Q: What does ML-r²SCAN+D3 give for glassy Al19As4S77 (remark: a learned potential made the glass)?
A: The estimated band gap excluding tail states is 2.0 eV.

Task: estimate the ML-HSE06 result for amorphous Si91Ru3Mg3Ti3 oxide (remark: a learned potential made the glass).
Answer: estimated E_g including tail states 4.9 eV

Task: estimate the ML-r2SCAN result for glassy 39Y2O3-30.5Ta2O5-30.5SiO2 (mol%) (remark: a learned potential made the glass).
Answer: estimated E_g including tail states 4.0 eV

Q: What does ML-r²SCAN+D3 give for glassy As35Al11Se54 (remark: a learned potential made the glass)?
A: The estimated band gap excluding tail states is 1.7 eV.

Q: What does ML-HSE06 give for amorphous Si11As15Se74 (remark: a learned potential made the glass)?
A: The estimated band gap excluding tail states is 2.4 eV.

Task: estimate the ML-HSE06 result for glassy Si0.62Al0.27Sc0.11O1.102N0.472 (remark: a learned potential made the glass).
Answer: estimated E_g including tail states 4.3 eV

Task: estimate the ML-HSE06 result for glassy Ge16Si9Se75 (remark: a learned potential made the glass).
Answer: estimated band gap excluding tail states 2.5 eV

Task: estimate the ML-r2SCAN result for amorphous Si63Al29Ti8 oxide (remark: a learned potential made the glass).
Answer: estimated E_g including tail states 3.3 eV

Task: estimate the ML-HSE06 result for glassy 38Y2O3-34La2O3-28Ta2O5 (mol%) (remark: a learned potential made the glass).
Answer: estimated E_g including tail states 5.0 eV

Task: estimate the ML-HSE06 result for glassy Ge20Te61As19 (remark: a learned potential made the glass).
Answer: estimated band gap excluding tail states 1.3 eV

Q: What does ML-HSE06 give for glassy 41.6SiO2-34.8MgO-12.4Al2O3-11.2BaO (mol%) (remark: a learned potential made the glass)?
A: The estimated E_g including tail states is 5.3 eV.

Q: What does ML-HSE06 give for glassy Ge43Te47Se10 (remark: a learned potential made the glass)?
A: The estimated band gap excluding tail states is 1.3 eV.

Task: estimate the ML-r²SCAN+D3 result for glassy Ge40Sb6Se54 (remark: a learned potential made the glass).
Answer: estimated band gap excluding tail states 1.5 eV

Task: estimate the ML-r2SCAN result for glassy 69.3SiO2-24.8Al2O3-5.9Y2O3 (mol%) (remark: a learned potential made the glass).
Answer: estimated E_g including tail states 4.6 eV

Task: estimate the ML-r2SCAN result for glassy 48.4MgO-27.3SiO2-12.4Sc2O3-11.8Al2O3 (mol%) (remark: a learned potential made the glass).
Answer: estimated E_g including tail states 4.2 eV

Task: estimate the ML-r²SCAN+D3 result for glassy Si57Sb43 (remark: a learned potential made the glass).
Answer: estimated band gap excluding tail states 1.3 eV

Task: estimate the ML-HSE06 result for glassy As49Si11S40 (remark: a learned potential made the glass).
Answer: estimated band gap excluding tail states 2.3 eV

Q: What does ML-r2SCAN give for amorphous S58La42 oxynitride with 31% N (remark: a learned potential made the glass)?
A: The estimated E_g including tail states is 3.0 eV.

Q: What does ML-r²SCAN+D3 give for glassy As24Ga24Te52 (remark: a learned potential made the glass)?
A: The estimated band gap excluding tail states is 1.2 eV.

Q: What does ML-r2SCAN give for amorphous La53Si47 oxynitride with 23% N (remark: a learned potential made the glass)?
A: The estimated E_g including tail states is 3.3 eV.

Task: estimate the ML-r²SCAN+D3 result for glassy Ga29Se71 (remark: a learned potential made the glass).
Answer: estimated band gap excluding tail states 1.5 eV

Task: estimate the ML-r2SCAN result for amorphous Si70Ta30 oxide (remark: a learned potential made the glass).
Answer: estimated E_g including tail states 4.2 eV

Task: estimate the ML-r2SCAN result for glassy 70.1SiO2-13Al2O3-10.4Sc2O3-6.5Y2O3 (mol%) (remark: a learned potential made the glass).
Answer: estimated E_g including tail states 4.5 eV

Q: What does ML-HSE06 give for glassy Ga30S56Se14 (remark: a learned potential made the glass)?
A: The estimated band gap excluding tail states is 2.4 eV.